## Fm-3m NbN(100) on I-42d SiO2(101)
ML-r2SCAN+rVV10 results
remark: this method failed a lab check
work of separation: 2.0 J m-2

## gallium(010) on top of lanthanum aluminate (10−10) (rhombohedral perovskite type)
ML-r2SCAN+rVV10 with HSE06 band edges results
n-type Schottky barrier height: 1.7 eV

## CdP4 in P2_1/c, C on the P site
ML-r2SCAN with HSE06 band edges results
remark: further charges may be stable
acceptor ionization energy (−/0): 0.0 eV

## ordered CaS0.75Se0.25 in R3m
ML-r2SCAN and r2SCAN+rVV10 results
εs: 6.0

## gold(110) on magnesium scandium sulfide (100)
ML-r2SCAN+rVV10 with HSE06 band edges results
remark: this method failed a lab check
n-type Schottky barrier height: 0.5 eV

## ZnTl2SiS4 in I-42m
ML-r2SCAN+rVV10 results
mh*: 0.7 m_e

## GaNiSr in P2_13
ML-r²SCAN results
K0: 57 GPa

## amorphous SiO2/HfO2 with a dipole layer of B oxide (10.9×10¹⁴ cations/cm²)
ML-r²SCAN results
remark: a learned potential made the glass; this method failed a lab check; the HfO2 is largely crystalline
ΔVt: -0.14 V